# Predictions of a model fitted to DFT (not simulated directly)

With ML-DFT-r2SCAN, we obtain for Ga0.34Ge0.32Sn0.25Pb0.09Ox glass (remark: a learned potential made the glass) an ε(0) of 11.7.
With an ML model of a dielectric-dependent hybrid+SOC, we obtain for β-Al0.5In0.25Ga1.25O3/β-AlIn0.25Ga0.75O3 on β-Al1.25Ga0.75O3(010) (remark: this method failed a lab check) a valence band offset (β-Al0.5In0.25Ga1.25O3 relative to β-AlIn0.25Ga0.75O3) of 0.21 eV.
With ML-DFT-r2SCAN, we obtain for GeTh3N4 (Cmmm) a bulk resistivity at room temperature of 49 uOhm cm.
With ML-DFT-HSE06, we obtain for Si0.93La0.07Ox glass (remark: a learned potential made the glass) a predicted electronic gap counting tail states of 6.15 eV.
Calculations on orthorhombic Cr3B4 (Immm) with ML-r²SCAN, quasi-harmonic to first order yield a r2SCAN-calculated average linear thermal expansivity at T = 300 K of 6.1 ×10⁻⁶ K⁻¹.
Calculations on cubic TiMnRhCd (F-43m) with ML-DFT-r2SCAN (remark: without LO-TO splitting) yield a top zone-centre optical mode of 236 1/cm.
Calculations on orthorhombic Mg2O3Zn (Amm2) (T = 300 K) with ML-r²SCAN+U yield a κL (isotopically pure) of 31.9 W/mK.
With ML-r²SCAN with HSE06 band edges, we obtain for ZrGe2 on a F-terminated diamond(100) substrate (remark: this method failed a lab check) a Schottky barrier height for electrons of 0.53 eV.